Ca₂SiMoO₆ in P2₁/c was studied in ML-r2SCAN meta-GGA, where its bulk modulus equals 196 GPa.

Within ML-r2SCAN meta-GGA, the Fe-In compound Fe₃In₄ in P6₃/m is found to have a bulk modulus of 83 GPa.

Tl₄KO₃N₂H₄I in P2₁/c was studied in ML-r2SCAN meta-GGA, where its bulk modulus equals 16 GPa.

ordered Zr₁.₅Ti₁.₅Fe₈Te in R3̄m was studied in ML-r2SCAN meta-GGA, where its bulk modulus equals 126 GPa.

indium gallium bismuth phosphide (In₉Ga₄BiP₁₂) in R3 was studied in ML-r2SCAN meta-GGA, where its bulk modulus equals 68 GPa.

Cu₂BiSbS₄ in Cm was studied in ML-r2SCAN meta-GGA, where its bulk modulus equals 46 GPa.

Within ML-r2SCAN meta-GGA, barium indium oxide (Ba₃In₂O₈) in R3̄m is found to have a bulk modulus of 71 GPa.

Within ML-r2SCAN meta-GGA, tantalum germanide (TaGe) in P2₁3 is found to have a bulk modulus of 187 GPa.